Machine-learning estimates, not calculations

At the ML-r2SCAN+rVV10 level, Pnma NiGe(101) on Pm-3m CuAu3(110) shows an interfacial work of separation of 2.5 J/m².
According to ML-r2SCAN+rVV10, AuSn(10-11) (P63/mmc) deposited on Ni3Sn4(100) (C2/m) has an interfacial work of separation of 2.2 J/m².